Formula  Symmetry  System  Functional  Remark  Result
amorphous Ta-doped B2O3 (7 cation % Ta)  -  -  ML-r²SCAN  a learned potential made the glass  static dielectric constant 4.3
hexagonal MoN2Zn  P6_3mc, hexagonal  -  ML-r²SCAN  -  electronic permittivity 13
Zn(0001) contact to 1L-α-In2Se3 (octahedral In down)  -  -  ML-r2SCAN+rVV10  -  unrelaxed work of separation 0.5 J/m²
Tc in the Ti matrix (T = 450 K)  -  -  ML-r²SCAN  -  free energy of segregation to grain boundaries -0.4 eV
graphite contact to 1L-PdS2  -  -  ML-r2SCAN+rVV10  -  unrelaxed work of separation 0.3 J/m²
Ni5OF8  C2/m  (100) surface, from the bulk band edges  ML-HSE06  -  ionization potential 7.9 eV
LaNbO4  C2/c  (010) surface, from the bulk band edges  ML-r²SCAN  -  ionization potential 7.2 eV
BaCeAsP  F-43m  -  ML-r2SCAN+rVV10  -  hole mass 1.1 m_e
a-Si27.7Zr6.9Ca6.1O26.6N32.6  -  -  ML-r2SCAN+rVV10  a learned potential made the glass  formation energy -2.1 eV/atom
amorphous Y88Sr8B4 oxide  -  -  ML-r2SCAN with HSE06's shift  a learned potential made the glass; this method failed a lab check  estimated Tauc gap 5.1 eV
interface between CoSc and amorphous HfSiO4  -  -  ML-r²SCAN  a learned potential made the glass  unrelaxed work of separation 2.6 J/m²
CaGeSb2  I-42d  La on Ca's site, in the growth that favours it most  ML-r2SCAN with HSE06 band edges  further charges may be stable  formation energy with Fermi level in mid gap 0.9 eV
orthorhombic ZnGeN2(100) covered by face-centered cubic Th(111)  -  -  ML-r2SCAN+rVV10 with HSE06 band edges  this method failed a lab check  electron barrier 1.0 eV
monoclinic NaO15Rb4Ta5  Pm, monoclinic  (001) surface plane, from the bulk band edges  ML-r²SCAN  -  ionization potential 5.0 eV
monoclinic lithium aluminium sulfate (LiAl(SO4)2)  C2/m, monoclinic  -  ML-r2SCAN and HSE06  -  static dielectric constant 7
β-Ga1.5Al0.5O3/β-Al1.25In0.25Ga0.5O3 on a (−201) β-AlGaO3 substrate  -  -  an ML model of a dielectric-dependent hybrid+SOC  this method failed a lab check  hole barrier from the first layer into the second 0.0 eV
monoclinic Ga5Nb4Si2  P2/m, monoclinic  -  ML-r²SCAN  -  estimated band gap 0.0 eV
ScAlTeO6  P312  -  ML-r²SCAN  without LO-TO splitting  highest zone-center phonon 760 cm-1
tetragonal Al4Au4Y  P4_2/nmc, tetragonal  (211) surface plane  ML-r²SCAN  -  surface energy 1.2 J/m2
BiScTe3  P2/m  -  ML-r2SCAN+rVV10  -  formation energy -0.8 eV/atom
triclinic B5C5F30K3Rb2  P-1, triclinic  -  ML-r2SCAN and HSE06  -  static dielectric constant 4.3
Fm-3m SrCl2(111) on Fm-3m SnF3(100)  -  -  ML-r2SCAN+rVV10  this method failed a lab check  work of separation 0.4 J/m²
GaAlO3  P3121  (01-11) surface  ML-r²SCAN  -  ionization potential 7.2 eV
orthorhombic Ca3Fe3Ge8LiSr  Pnma, orthorhombic  -  ML-r²SCAN  -  estimated band gap 0.0 eV
C8H8BrNO  P-1  -  ML-HSE06  -  estimated band gap 3.9 eV
Cu(111)/baryte-structured BaSO4(100)  -  -  ML-r2SCAN+rVV10 with HSE06 band edges  -  electron barrier 3.3 eV
monoclinic O8SnTi3  P2, monoclinic  interstitial Mg atom (Mg_{i})  an ML model of the study of a defect (r2SCAN, against HSE06's band edges, with one trapped carrier's self-interaction removed)  further charges may be stable  defect's formation energy in mid-gap, under the growth that favours it -1.0 eV
cubic Ni2O4Pu  Fd-3m, cubic  (310) surface plane  ML-r²SCAN  -  surface energy 1.4 J/m2
interface between largely disordered AuZr and amorphous ZrO2, with 7 interfacial O atoms per nm²  -  -  ML-r²SCAN  a learned potential made the glass  unrelaxed work of separation 4.1 J/m²
M-terbium orthotantalate  -  Ti atom occupying a Ta lattice site (Ti_{Ta}), at the defect's most favorable μ limit  ML-r2SCAN with HSE06 band edges  further charges may be stable  formation energy with Fermi level in mid gap -0.3 eV
AuAsTe  Cm  -  ML-r2SCAN+rVV10  -  shear modulus 20 GPa
monoclinic CaH8O10P2Si4  P2/c, monoclinic  -  ML-HSE06  -  estimated band gap 7.3 eV